a-HfO2 covered by Zr3Au
functional: ML-r²SCAN
remark: a learned potential made the glass
unrelaxed work of separation: 3.33 J/m²

a-SiO2 covered by IrNi
functional: ML-r²SCAN
remark: a learned potential made the glass
unrelaxed work of separation: 0.70 J/m²

a-HfO2 covered by MgW, with 7 O/nm² at the interface
functional: ML-r²SCAN
remark: a learned potential made the glass
unrelaxed work of separation: 3.14 J/m²

a-SiO2 covered by Ca3Ir
functional: ML-r²SCAN
remark: a learned potential made the glass
unrelaxed work of separation: 2.44 J/m²